Estimated by a model fitted to DFT

Task: estimate the surrogate HSE06 result for the Si-on-Hf substitution with a single Fe interstitial as its nearest neighbour in zircon-type HfSiO4 (remark: shallow levels aren't counted).
Answer: ε(+3/+2) referenced to the valence band edge 1.56 eV

Q: What does surrogate r2SCAN give for Co on Si moving with a neighbouring V_Si in the 0 charge state in SiC (3C)?
A: The energy barrier for diffusion (excluding formation) is 4.35 eV.